Surrogate-model predictions

[ML-HSE06] 4H-SiC [P63mc], Mg on Si's site next to Y on Si's site: binding energy (positive if they attract) (Mg_Si(-1) + Y_Si(0) → Mg_Si–Y_Si(-1)) = 0.36 eV
[estimated HSE06] HfO2 [Pca21], Si on Hf's site next to interstitial Mn: binding energy (positive if they attract) (Si_Hf(0) + Mn_i(+4) → Si_Hf–Mn_i(+4)) = 1.82 eV
[ML-predicted HSE06] 2H-AlN, Mo_Al–Zr_Al complex: binding energy (positive if they attract) (Mo_Al(0) + Zr_Al(+1) → Mo_Al–Zr_Al(+1)) = 0.38 eV
[ML-estimated HSE06] beta-Si3N4, C_N–Mn_Si complex: binding energy (positive if they attract) (C_N(0) + Mn_Si(+1) → C_N–Mn_Si(+1)) = 0.44 eV
[estimated HSE06] diamond cubic Si [Fd-3m], Au on Si's site next to Zn on Si's site: binding energy (positive if they attract) (Au_Si(0) + Zn_Si(-2) → Au_Si–Zn_Si(-2)) = 1.12 eV
[ML-predicted HSE06] α-Al2O3 [R-3c], K on Al's site next to Y on Al's site: binding energy (positive if they attract) (K_Al(-1) + Y_Al(0) → K_Al–Y_Al(-1)) = 0.43 eV
[estimated HSE06] wurtzite GaN, Li_Ga–Ga_i complex: binding energy (positive if they attract) (Li_Ga(-2) + Ga_i(+3) → Li_Ga–Ga_i(+1)) = 5.58 eV